Estimated by a model fitted to DFT

{"compound": "gallium nitride", "system": "interstitial arsenic diffusion, singly positive", "method": "ML-estimated DFT (r2SCAN)", "migration barrier [eV]": 1.08}
{"compound": "monoclinic zirconia", "system": "nearest-neighbor Ba_Zr–Sc_Zr pair", "method": "estimated hybrid DFT (HSE06)", "pair binding energy (positive if bound) for neutral defects [eV]": 1.03}
{"compound": "diamond (carbon)", "system": "nearest-neighbor Al_C–Cuᵢ pair", "method": "ML-hybrid DFT (HSE06)", "pair binding energy (positive if bound) for neutral defects [eV]": 4.29}
{"compound": "alpha-quartz germanium dioxide", "system": "nearest-neighbor Al_Ge–Liᵢ pair", "method": "surrogate hybrid DFT (HSE06)", "pair binding energy (positive if bound) for Fermi level in the middle of the gap [eV]": 1.03}
{"compound": "β-gallium oxide", "space_group": "C2/m, no. 12", "system": "nearest-neighbor N_O–Crᵢ pair", "method": "ML-estimated hybrid DFT (HSE06)", "pair binding energy (positive if bound) for (N_O–Crᵢ)[+1] from N_O[-1] + Crᵢ[+2] [eV]": 1.51}
{"compound": "SiC", "space_group": "F-43m", "system": "Cu migration by the vacancy mechanism, 3C, on Si's site, paired with a vacancy of Si, charge 0", "method": "surrogate DFT (r2SCAN)", "migration barrier [eV]": 3.91}
{"compound": "germanium", "system": "nearest-neighbor Bi_Ge–Clᵢ pair", "method": "surrogate hybrid DFT (HSE06)", "pair binding energy (positive if bound) for (Bi_Ge–Clᵢ)[0] from Bi_Ge[+1] + Clᵢ[0] + e⁻ [eV]": 0.41}
{"compound": "h-BN", "space_group": "P63/mmc", "system": "Ga on B's site next to Mg on B's site", "method": "ML-predicted hybrid DFT (HSE06)", "remark": "shallow levels aren't counted", "charge-state transition level (+1/0) referenced to the VBM [eV]": 1.29}
{"compound": "gallium antimonide", "system": "nearest-neighbor K_Ga–Lu_Ga pair", "method": "ML-predicted hybrid DFT (HSE06)", "pair binding energy (positive if bound) for Fermi level in the middle of the gap [eV]": -0.03}
{"compound": "tetragonal zirconium silicate", "space_group": "I4₁/amd, no. 141", "system": "nearest-neighbor V_Zr–Oᵢ pair", "method": "estimated hybrid DFT (HSE06)", "pair binding energy (positive if bound) for neutral defects [eV]": 2.66}
{"compound": "zinc telluride", "system": "interstitial cobalt diffusion, singly positive", "method": "ML-DFT (r2SCAN)", "migration barrier [eV]": 0.45}
{"compound": "rhombohedral perovskite lanthanum aluminate", "system": "nearest-neighbor C_Al–Mnᵢ pair", "method": "surrogate hybrid DFT (HSE06)", "remark": "shallow levels aren't counted", "charge-state transition level (0/-1) referenced to the VBM [eV]": 4.5}
{"compound": "CaF2", "space_group": "Fm-3m", "system": "Ga on F's site next to W on Ca's site", "method": "estimated hybrid DFT (HSE06)", "pair binding energy (positive if bound) for (Ga_F–W_Ca)[+4] from Ga_F[+2] + W_Ca[+2] [eV]": -0.31}
{"compound": "silicon", "system": "nearest-neighbor In_Si–Li_Si pair", "method": "estimated hybrid DFT (HSE06)", "pair binding energy (positive if bound) for (In_Si–Li_Si)[-2] from In_Si[-1] + Li_Si[-1] [eV]": 0.56}
{"compound": "bixbyite indium oxide", "space_group": "Ia-3, no. 206", "system": "nearest-neighbor Al_In–La_In pair", "method": "surrogate hybrid DFT (HSE06)", "pair binding energy (positive if bound) for Fermi level in the middle of the gap [eV]": 0.16}
{"compound": "cubic cuprous oxide", "space_group": "Pn-3m, no. 224", "system": "nearest-neighbor Na_Cu–Si_Cu pair", "method": "surrogate hybrid DFT (HSE06)", "pair binding energy (positive if bound) for (Na_Cu–Si_Cu)[0] from Na_Cu[0] + Si_Cu[0] [eV]": 0.25}
{"compound": "beta-silicon nitride", "system": "nearest-neighbor Cᵢ–Cᵢ pair", "method": "ML-hybrid DFT (HSE06)", "remark": "shallow levels aren't counted", "charge-state transition level (-2/-4) referenced to the VBM [eV]": 5.55}
{"compound": "quartz (silica)", "space_group": "P3₂21, no. 154", "system": "nearest-neighbor Se_O–V_Si pair", "method": "ML-predicted hybrid DFT (HSE06)", "pair binding energy (positive if bound) for Fermi level at the conduction band minimum [eV]": 1.77}
{"compound": "monoclinic hafnium oxide", "system": "nearest-neighbor K_Hf–Mg_Hf pair", "method": "ML-predicted hybrid DFT (HSE06)", "remark": "shallow levels aren't counted", "charge-state transition level (-1/-3) referenced to the VBM [eV]": 1.67}
{"compound": "indium phosphide", "system": "complex of a beryllium-on-indium substitution and a vanadium interstitial defect", "method": "estimated hybrid DFT (HSE06)", "remark": "shallow levels aren't counted", "charge-state transition level (+1/0) referenced to the VBM [eV]": 1.03}
{"compound": "wurtzite beryllium oxide", "space_group": "P6₃mc, no. 186", "system": "nearest-neighbor Ca_Be–Li_Be pair", "method": "estimated hybrid DFT (HSE06)", "remark": "shallow levels aren't counted", "charge-state transition level (+1/0) referenced to the VBM [eV]": 0.48}
{"compound": "wurtzite AlN", "space_group": "P63mc", "system": "interstitial Cr next to interstitial Ni", "method": "ML-estimated hybrid DFT (HSE06)", "remark": "shallow levels aren't counted", "charge-state transition level (+4/+3) referenced to the VBM [eV]": 0.45}
{"compound": "cubic titanium carbide", "space_group": "Fm-3m, no. 225", "system": "V_Ti-mediated Ge_Ti diffusion, rock-salt", "method": "ML-estimated DFT (r2SCAN)", "migration barrier [eV]": 4.81}
{"compound": "tetragonal tin dioxide", "space_group": "P4₂/mnm, no. 136", "system": "interstitial lutetium diffusion, rutile, triply positive", "method": "surrogate DFT (r2SCAN)", "migration barrier [eV]": 1.57}